ML-r²SCAN predicts that YSn3 on AlN(10-10) has an energy per unit interface area of 1.21 J/m².
ML-r2SCAN with HSE06 band edges predicts that the point defect Ga_O in hafnium molybdate (HfMo2O8) (C2/c, No. 15) (remark: further charges may be stable) has an E(0/+) - E_VBM of 3.41 eV.
ML-HSE gives Ba3Sr3Li6Fe14O31 (P21, No. 4) a predicted band-gap energy of 2.77 eV.
ML-HSE06 with spin-orbit coupling gives BiPtCa (P213, No. 198) a predicted band-gap energy of 0.00 eV.
ML-r2SCAN+rVV10 gives R-3m SrCN2(01-12) on Fm-3m TiN(100) (remark: this method failed a lab check) an interfacial work of separation of 0.83 J/m².
ML-r²SCAN predicts that the (111) surface of Fe5SiGa (P4/mmm, No. 123) has a WF of 4.42 eV.
ML-r2SCANh predicts that Cu3ZnO4 (P-1, No. 2) has an εs of 11.4.
ML-r2SCAN+rVV10 gives R-3m NaErS2(10-14) covered by P4/mmm Ba2Nb5O9(001) (remark: this method failed a lab check) an interfacial work of separation of 1.31 J/m².
ML-r2SCAN+rVV10 with HSE06 band edges gives the point defect Re_Mo in molybdic oxide (MoO3) (Pnma, No. 62) (remark: further charges may be stable) an E(−/0) - E_VBM of 3.10 eV.
ML-HSE gives the point defect C_P in zinc diphosphide (ZnP2) (P21/c, No. 14) (remark: further charges may be stable) an E(−/0) - E_VBM of 0.41 eV.
ML-r²SCAN gives the neutral point defect Va_Ge in Mn3Ge (Cmcm, No. 63) (in the germanium-rich limit) a formation energy of 2.19 eV.
ML-r²SCAN predicts that the Cr3Si–AlGaAs2(110) interface has an energy per unit interface area of 2.14 J/m².
ML-PBEsol+U gives calcium monoaluminate (CaAl2O4) (Fd-3m, No. 227) an εs of 11.0.
ML-r²SCAN gives Dy2Mn2Zn (C2/c, No. 15) a G of 33.3 GPa.
ML-r2SCAN+rVV10 gives a-Si0.51Al0.25Y0.24O1.11N0.43 (remark: a learned potential made the glass) an energy of formation ΔEf of -2.68 eV/atom.
ML-HSE gives Ba4Ca2Sc2O9 (Fmmm, No. 69) a clamped-ion dielectric permittivity ε(∞) of 3.70.